To the reader: each result here is what a machine-learned model estimates the named functional would give, not a calculation or measurement. Some random noise has been added.

The ML-estimated HSE06 data give the neutral complex binding energy for P on a host lattice site with the Ag interstitial as its nearest neighbour in Ge (Fd-3m) as 0.5 eV.
Evaluating the binding energy (cost of moving the two defects far apart, all species neutral) for Ba at a site normally held by Ge adjacent to Be substituting for Ge in SiGe, ordered as zinc blende (the real alloy is random) with ML-estimated HSE06 gives 1.2 eV.
Result for an extra Na atom between lattice sites trapped by the dopant-decorated vacancy GeV in silicon (remark: all defects neutral), ML-estimated HSE06 level, binding energy of the added interstitial: 2.25 eV.
The ML-estimated HSE06 pair stabilization energy (energy saved by combining two neutral defects into a neutral complex) for the nearest-neighbour configuration of a substitutional Sc atom and interstitial N in Si (Fd-3m) is 2.5 eV.
The ML-estimated HSE06 prediction for the full dissociation energy (cost of separating the cluster into a vacancy and individual dopants, all neutral) of the dopant-decorated vacancy S3BiV in germanium is 7.9 eV.
ML-estimated HSE06 | Zn at an interstitial site with an interstitial Ru atom as its nearest neighbour in SiGe (remark: all defects neutral) | pair binding energy | 0.3 eV
System: Bi on the Ge sublattice paired with Ru at an interstitial site at nearest-neighbour distance in SiGe, ordered as zinc blende (the real alloy is random); functional: ML-estimated HSE06; binding energy (drop in energy from two distant neutral defects to one neutral pair): 0.08 eV.
Within the ML-estimated HSE06 approximation, the defect binding energy (pair and separate parts all uncharged, positive means bound) for germanium with the Si_Ge substitutional defect sitting right next to F on the Ge sublattice takes the value 0.4 eV.
For a system consisting of a single Ag interstitial paired with an extra Cu atom between lattice sites at nearest-neighbour distance in SiGe, ordered as zinc blende (the real alloy is random), the ML-estimated HSE06 neutral-pair binding energy is 0.1 eV.
For the Al4V cluster in Si (Fd-3m) with Mo at an interstitial site attached, ML-estimated HSE06 gives the capture energy (drop in energy on adding one neutral interstitial to the neutral cluster) as 1.99 eV.
Density functional theory with ML-estimated HSE06 puts the pair binding strength (energy by which the neutral pair lies below its separate neutral constituents) for an extra W atom between lattice sites as a nearest neighbour of substitutional Co in silicon at 2.47 eV.
The ML-estimated HSE06 incremental binding energy (separate cluster and interstitial minus the combined complex, all neutral) for silicon containing the Fe interstitial attached to a vacant site bordered by three As in substitutional positions is 2.39 eV.
Our ML-estimated HSE06 estimate of the total binding energy (energy released on assembling the neutral cluster from isolated neutral defects) for the dopant-decorated vacancy Se2PV in germanium is about 5.80 eV.
ML-estimated HSE06 | the Sn-on-Si substitution and the Ta_Ge substitutional defect on neighbouring sites in SiGe, ordered as zinc blende (the real alloy is random) | association energy (energy released on pairing, with all species neutral) | about 0.7 eV
Density functional theory with ML-estimated HSE06 puts the neutral complex binding energy for the W_Ge substitutional defect directly beside W at a site normally held by Si in SiGe, ordered as zinc blende (the real alloy is random) at 1.5 eV.
ML-estimated HSE06 puts the interstitial trapping energy for a cluster of three C substituted next to a vacancy in germanium after capturing the Pt interstitial (remark: all defects neutral) at 3.4 eV.
The ML-estimated HSE06 functional places the trap binding energy (last interstitial only, all species neutral, positive if trapped) for the defect in Ge (Fd-3m) made by adding the Zn interstitial to a vacant site bordered by four Be in substitutional positions at about 2.7 eV.
